# Surrogate-model predictions for possibly hypothetical materials (not simulated directly)

When Sr2LuWO6 in C2/m is calculated with ML-r²SCAN+U, the hole mass is 5.2 m_e.